crystal; symmetry; case; method; remark; result
Ba2Mg2As3; C2/m; -; ML-r2SCAN+rVV10 shifted to the HSE06 gap; -; predicted onset above band gap 0.367 eV
SrCa2BiP; P4/mmm; -; ML-r2SCAN+rVV10; -; elastic constant (C44) 18.3 GPa
Ag2KTaSe4; P-6m2; -; ML-HSE; -; predicted band gap with spin-orbit coupling 2.12 eV
Ta2VNi6Ga3; P63/mmc; -; ML-r²SCAN; -; lowest plasmon 16.7 eV
AgCuGaF6; C2/c; -; ML-r²SCAN; -; highest phonon frequency 549 cm-1
C2Ir3AuAs4; P-4m2; -; ML-r²SCAN; -; lowest plasma frequency 2.23 eV
Li2La2SbP; No. 187; -; ML-r²SCAN; -; rms Fermi velocity 3.22 ×10⁵ m/s
LaP3; P-1; neutral La vacancy, La-rich; ML-r²SCAN; -; change of net moment 0.16 μB
NiAsSe; No. 14; -; ML-r²SCAN; -; least unscreened plasma energy over polarisations 3.16 eV
Cu3YGdCa; No. 12; -; ML-r²SCAN; -; plasmonic quality −ε1/ε2 at 633 nm 0.68
BiNi2; P6/mmm; -; ML-r²SCAN; -; width of hyperbolic range 0.000 eV
Ni4Y3La; No. 123; -; ML-r²SCAN; -; reflectance (450 nm) 47.7 %
Hf3Sc2C4; No. 12; -; ML-r²SCAN; -; resistivity times mean free path along best axis 23.1 ×10⁻¹⁶ Ω m²
antimony(V) oxide; No. 9; Sn_Sb, growth conditions giving the lowest defect formation energy; ML-r2SCAN with HSE06 band edges; further charges may be stable; formation energy with Fermi level at valence band top (charge -1) 3.09 eV
La2Ni3CuSn2; P3m1; -; ML-r²SCAN; -; mean interband ε2 from 800 to 2500 nm 26.0
AlGa2PdLa; No. 119; -; ML-r²SCAN; -; lowest plasma frequency 4.31 eV